Formula	Space group	Theory	Electron band mass [m_0]
CaHfZrSnS6	Pnma	ML-r2SCAN	0.97